Machine-learning estimates, not calculations

formula & method & remark & interface separation energy [J/m²] \\
\hline
I41md NbP(001) on Fd-3m PrMg2(111) & estimated r2SCAN+rVV10 & - & 2.96 \\
Pd$_7$Se$_4$(110) on top of B$_6$P(01$\bar{1}$2) & estimated r2SCAN+rVV10 & this method failed a lab check: work of separation & 3.2 \\
Fm-3m Fe3Si(100) on P4/mmm CuAu(101) & estimated r2SCAN+rVV10 & - & 3.27 \\
SrZnF$_4$(101) on top of SrMoO$_4$(101) & estimated r2SCAN+rVV10 & - & 1.42 \\